Machine-learning estimates, not calculations

We ran ML-HSE06 hybrid DFT on Ti$_{\mathrm{Si}}$–Zn$_{\mathrm{Si}}$ in 4H-silicon carbide (P6$_3$mc, no. 186) and found that its binding energy (positive if they attract) (Ti_Si(0) + Zn_Si(0) → Ti_Si–Zn_Si(0)) is 0.13 eV. We ran ML-estimated HSE06 hybrid DFT on Cl$_{\mathrm{O}}$–Hf$_{\mathrm{Al}}$ in theta-aluminum oxide and found that its binding energy (positive if they attract) (Cl_O(+1) + Hf_Al(+1) → Cl_O–Hf_Al(+2)) is -0.65 eV.